Surrogate-model predictions

4H-SiC (P63mc), Cd on Si's site next to interstitial O
functional: ML-predicted HSE06
binding energy (positive if they attract) (Fermi level at the conduction band's bottom): -1.19 eV